Neural-network predictions (not first-principles results)

| formula | symmetry | system | functional | result |
|---|---|---|---|---|
| MnGaAlS4 | P3m1 | - | ML-r2SCAN | mean lattice thermal conductivity with one isotope of each element at 300 K by the Boltzmann equation in r2SCAN 10.5 W/(m K) |
| Na2SiS3 | Cc, no. 9 | temperature: 300 | ML-r2SCAN | mean lattice thermal conductivity with one isotope of each element at 300 K by the Boltzmann equation in r2SCAN 0.76 W/(m K) |
| Rb2K2SeO5 | P42/mnm, no. 136 | at 300 K | ML-r2SCAN | isotopically pure lattice thermal conductivity 0.84 W/(m K) |
| Ca2OTe | P4/nmm, no. 129 | at 300 K | ML-r2SCAN | isotopically pure lattice thermal conductivity 5.3 W/(m K) |